| formula | space group | system | theory | remark | result |
|---|---|---|---|---|---|
| TaSn2 on a β-Ga2O3 (100) substrate | - | - | ML-r2SCAN meta-GGA | - | interface energy 0.9 J m-2 |
| Ca2ZnWN4 | No. 31 | (110) surface plane | ML-r²SCAN+rVV10 | - | IP 3.5 eV |
| KSbO3/KTaO3 interface, (001) orientation, at the in-plane lattice constant of K0.5Ag0.5TaO3 | - | - | an ML model of a dielectric-dependent hybrid + spin-orbit coupling | this method failed a lab check | conduction band offset (KTaO3 relative to KSbO3) 2.6 eV |
| Cs2Mg | No. 164 | - | ML-r²SCAN+rVV10 | - | estimated VBM–CBM gap 0.0 eV |
| ThNCl | No. 129 | - | ML-r²SCAN+rVV10 | - | bulk modulus B 94 GPa |
| Co3Te4I2 | No. 164 | - | ML-r2SCAN meta-GGA | - | bulk modulus B 29 GPa |
| Hf2C | No. 136 | - | ML-DFT (PBEsol) | - | room-temperature resistivity 23 μΩ·cm |
| melt-quenched amorphous Zr0.51Ni0.49 | - | - | ML-r2SCAN meta-GGA | a learned potential made the glass | density (d) 7.5 g cm⁻³ |
| YSb4Te2 | R-3m | - | ML-r2SCAN meta-GGA | - | αV/3 at 300 K 14 ppm/°C |
| SrNiIrO6 | No. 149 | - | ML-r²SCAN+U | - | rigidity modulus 47 GPa |
| largely disordered TaHf in contact with a-ZrO2, with 7 interfacial O atoms per nm² | - | - | ML-r2SCAN meta-GGA | a learned potential made the glass | unrelaxed work of separation 3.4 J m-2 |
| Ti3SiC2 on AlGaN2(000-1) | - | - | ML-r²SCAN with HSE06 band edges | this method failed a lab check | Schottky barrier to the conduction band 1.3 eV |